Rough figures, taken from calculations and perturbed at random.

[approximate r²SCAN+rVV10 with HSE06 band edges] The valence-band offset (ScNiBi minus ScNiSb) for ScNiBi(110) on top of ScNiSb(110) is about 0.5 eV.
For the E(-/2-) - E_VBM for the B_N–C_N pair in hexagonal BN, the approximate HSE06 value is 4.83 eV.
Next is β-Al0.75Ga1.25O3/β-In0.25Ga1.75O3 on β-Ga2O3(−201), where approximate dielectric-dependent hybrid + spin-orbit coupling puts the conduction-band offset (β-In0.25Ga1.75O3 minus β-Al0.75Ga1.25O3) at about -0.8 eV.
The value we adopt for the approximate r²SCAN+rVV10 work of separation per unit area of SrAl4O7(100) deposited on SrSb2O6(11-20) is 1.9 J m-2.
Density functional theory with approximate HSE06 puts the max. ETS over solute jumps for diffusion of the Si_Al-V_Al complex in corundum Al2O3 (R-3c, No. 167, charge state -2) at about 2.4 eV.
Using approximate HSE06, we find that the E(-/2-) - E_VBM for O vacancy in ZrSiO4 (I41/amd) is about 6.09 eV.
